Formula  Space group  Functional  Product of bulk resistivity and mean free path (ρ<sub>0λ</sub>) along the optimal axis [×10⁻¹⁶ Ω m²]
MgRh<sub>5</sub>Sb  P4/mmm  ML-r²SCAN  9
LaScSi  P4/nmm  ML-r²SCAN  25
RuGa  Cmmm  ML-r²SCAN  6.2
SrLa<sub>2</sub>Pt<sub>6</sub>  P6/mmm  ML-r²SCAN  25
Nb<sub>2</sub>C  R-3m  ML-r²SCAN  19
Ti<sub>4</sub>Nb<sub>4</sub>Pt  Fmmm  ML-r²SCAN  9
CaNiCoSn2  I-4m2  ML-r²SCAN  21
Ba5La3In4Ga3Si8  Amm2  ML-r²SCAN  28
Zr<sub>2</sub>Ga<sub>12</sub>IrPt  P4/mmm  ML-r²SCAN  14
Sc<sub>3</sub>Mn<sub>35</sub>V<sub>7</sub>Ge<sub>16</sub>  P-3m1  ML-r²SCAN  24
BaScGe  Pnma  ML-r²SCAN  50
In<sub>2</sub>Ga<sub>5</sub>  C2/m  ML-r²SCAN  9